Properties predicted by machine learning for real and hypothetical materials (not calculations):

Within ML-HSEsol, ordered Na1.5Li0.5Se0.25S0.75 (space group Cmcm, no. 63) (remark: without LO-TO splitting) is found to have a top optical phonon of 401 cm⁻¹.